At the ML model of a dielectric-dependent hybrid+SOC level, the YₓBi₁₋ₓScO₃ (x = 0.5)/BaSnₓGe₁₋ₓO₃ (x = 0.5) heterojunction (substrate: PbZrO₃(001)) (remark: this method failed a lab check) shows a valence band offset ΔE_v (positive if lower in the second layer) of 0.90 eV. At the ML-r²SCAN level, a dilute Pd solute in hexagonal Al (aluminum) [P6₃/mmc] shows a solution enthalpy referenced to the pure solute element of -1.43 eV.